Compound  Theory  Rigid work of separation [J m⁻²]
monolayer WSe2 on Cu(110)  ML-r²SCAN+rVV10  0.89
AuIn2 (111)–monolayer WSSe (S side down) interface  ML-r²SCAN+rVV10  0.42
monolayer MoSSe (S side down) on VSe2  ML-r²SCAN+rVV10  0.31
Ni (100)–monolayer GaTe interface  ML-r²SCAN+rVV10  1.36
Mg (10-10)–monolayer BiOI interface  ML-r²SCAN+rVV10  0.33
ZrSiS–monolayer MoSSe (S side down) interface  ML-r²SCAN+rVV10  0.31
Cu3Au (111)–monolayer MoS2 interface  ML-r²SCAN+rVV10  0.84
VS2–monolayer SnO interface  ML-r²SCAN+rVV10  0.26
Cu (100)–monolayer SnSe2 interface  ML-r²SCAN+rVV10  3.07
Ru (10-11)–monolayer Bi2Te3 interface  ML-r²SCAN+rVV10  2.98
WSi2 (110)–monolayer PdS2 interface  ML-r²SCAN+rVV10  1.85
monolayer SnS on W(111)  ML-r²SCAN+rVV10  4.13
VSe2–monolayer MoSe2 interface  ML-r²SCAN+rVV10  0.32
monolayer Bi2Te3 on Zn(10-10)  ML-r²SCAN+rVV10  0.42
monolayer WSe2 on Sb(01-12)  ML-r²SCAN+rVV10  0.35
monolayer MoSe2 on Y(10-10)  ML-r²SCAN+rVV10  2.23
monolayer HfSe2 on HfN(100)  ML-r²SCAN+rVV10  1.63
Nb2CS2–monolayer ZrS3 interface  ML-r²SCAN+rVV10  0.29
Ir (111)–monolayer Bi2Te3 interface  ML-r²SCAN+rVV10  1.63
Ga (010)–monolayer Bi2Se3 interface  ML-r²SCAN+rVV10  1.00
NbSe2–monolayer ZrNCl interface  ML-r²SCAN+rVV10  0.23
TaS2–monolayer WSe2 interface  ML-r²SCAN+rVV10  0.35
monolayer BiOCl on AuIn2(111)  ML-r²SCAN+rVV10  0.27
Td-WTe2–monolayer SnS interface  ML-r²SCAN+rVV10  0.32
ZrN (100)–monolayer HfSe2 interface  ML-r²SCAN+rVV10  1.46
Co (10-10)–monolayer PtTe2 interface  ML-r²SCAN+rVV10  1.63
IrTe2–monolayer ZrNCl interface  ML-r²SCAN+rVV10  0.22
In (101)–monolayer ZrSe2 interface  ML-r²SCAN+rVV10  0.55
Nb (110)–monolayer PtS2 interface  ML-r²SCAN+rVV10  5.05
monolayer PdS2 on Ir(110)  ML-r²SCAN+rVV10  2.65
Tl (10-10)–monolayer MoSe2 interface  ML-r²SCAN+rVV10  0.43
monolayer MoSi2N4 on Cd(0001)  ML-r²SCAN+rVV10  0.35